ML-r2SCAN meta-GGA gives the W3Sn–ZrO2 interface, interfacial oxygen 4.5 nm⁻² (remark: a learned potential made the glass) an unrelaxed work of adhesion of 2.34 J m⁻².
ML-r2SCAN meta-GGA predicts that the HfSn–ZrO2 interface (remark: a learned potential made the glass) has an unrelaxed work of adhesion of 2.08 J m⁻².
ML-r2SCAN meta-GGA predicts that the Zr3Co–ZrO2 interface (remark: a learned potential made the glass) has an unrelaxed work of adhesion of 3.92 J m⁻².
ML-r2SCAN meta-GGA gives the TlW–HfO2 interface, interfacial oxygen 2 nm⁻² (remark: a learned potential made the glass) an unrelaxed work of adhesion of 1.41 J m⁻².
ML-r2SCAN meta-GGA predicts that the NbRe3–ZrO2 interface (remark: a learned potential made the glass) has an unrelaxed work of adhesion of 3.21 J m⁻².
ML-r2SCAN meta-GGA gives W3Al on amorphous HfO2 (remark: a learned potential made the glass) an unrelaxed work of adhesion of 2.55 J m⁻².
ML-r2SCAN meta-GGA gives the largely disordered Ca–Al2O3 interface, interfacial oxygen 7 nm⁻² (remark: a learned potential made the glass) an unrelaxed work of adhesion of 2.54 J m⁻².
ML-r2SCAN meta-GGA gives the BiOs–ZrO2 interface (remark: a learned potential made the glass) an unrelaxed work of adhesion of 0.13 J m⁻².
ML-r2SCAN meta-GGA gives the Pb3Ru–HfO2 interface (remark: a learned potential made the glass) an unrelaxed work of adhesion of 0.21 J m⁻².
ML-r2SCAN meta-GGA gives the In3Ir–Al2O3 interface, interfacial oxygen 4.5 nm⁻² (remark: a learned potential made the glass) an unrelaxed work of adhesion of 2.15 J m⁻².
ML-r2SCAN meta-GGA predicts that the crystalline Pd3Zr–HfSiO4 interface (remark: a learned potential made the glass) has an unrelaxed work of adhesion of 1.96 J m⁻².
ML-r2SCAN meta-GGA predicts that the Nb3Pt–SiO2 interface (remark: a learned potential made the glass) has an unrelaxed work of adhesion of 1.82 J m⁻².
ML-r2SCAN meta-GGA gives the crystalline GaPt–Al2O3 interface (remark: a learned potential made the glass) an unrelaxed work of adhesion of 1.11 J m⁻².
ML-r2SCAN meta-GGA predicts that the largely disordered Hf3Pt–SiO2 interface (remark: a learned potential made the glass) has an unrelaxed work of adhesion of 3.41 J m⁻².
ML-r2SCAN meta-GGA gives Tc3Pt on amorphous HfO2 (remark: a learned potential made the glass) an unrelaxed work of adhesion of 2.38 J m⁻².
ML-r2SCAN meta-GGA gives the Pt3Y–ZrO2 interface (remark: a learned potential made the glass) an unrelaxed work of adhesion of 2.55 J m⁻².
ML-r2SCAN meta-GGA predicts that the CrAg–ZrO2 interface (remark: a learned potential made the glass) has an unrelaxed work of adhesion of 0.90 J m⁻².
ML-r2SCAN meta-GGA predicts that the crystalline Hf3TiN4–HfSiO4 interface (remark: a learned potential made the glass) has an unrelaxed work of adhesion of 0.92 J m⁻².
ML-r2SCAN meta-GGA predicts that the crystalline Ni3TaN4–Al2O3 interface (remark: a learned potential made the glass) has an unrelaxed work of adhesion of 1.51 J m⁻².
ML-r2SCAN meta-GGA predicts that the NbSb–ZrO2 interface (remark: a learned potential made the glass) has an unrelaxed work of adhesion of 0.54 J m⁻².
ML-r2SCAN meta-GGA gives the W3Nb–HfO2 interface (remark: a learned potential made the glass) an unrelaxed work of adhesion of 3.05 J m⁻².
ML-r2SCAN meta-GGA predicts that the AuHf–SiO2 interface (remark: a learned potential made the glass) has an unrelaxed work of adhesion of 1.50 J m⁻².
ML-r2SCAN meta-GGA predicts that the Cu3Ta–Al2O3 interface, interfacial oxygen 4.5 nm⁻² (remark: a learned potential made the glass) has an unrelaxed work of adhesion of 2.50 J m⁻².
ML-r2SCAN meta-GGA predicts that the largely disordered BeHf–Al2O3 interface, interfacial oxygen 7 nm⁻² (remark: a learned potential made the glass) has an unrelaxed work of adhesion of 2.74 J m⁻².